Properties predicted by machine learning for real and hypothetical materials (not first-principles results).

crystal; symmetry; theory; resistivity at 300 K [μΩ cm]
YNiIn4; Cmcm; ML-r2SCAN; 20.4
TiV5Ga5GeSe8; F-43m; ML-r2SCAN; 148
Ag2Fe6B; P-62m; ML-PBEsol; 15.3
RuGe; Pm-3m; ML-r2SCAN; 7.2
TiZrC2; R-3m; ML-PBEsol; 14.0
Zr6Ti3O2; Imm2; ML-r2SCAN; 90
Y3GeN; P4/mbm; ML-r2SCAN; 68
Cu2PtTe6; P-31m; ML-PBEsol with spin–orbit coupling; 31.1